Estimated by a model fitted to DFT

Calculations on substitutional arsenic on the oxygen sublattice next to scandium replacing a hafnium atom in monoclinic HfO2 (P21/c) with ML-predicted HSE06 (remark: shallow levels aren't counted) yield a +2/+1 level below the conduction band minimum of 3.23 eV.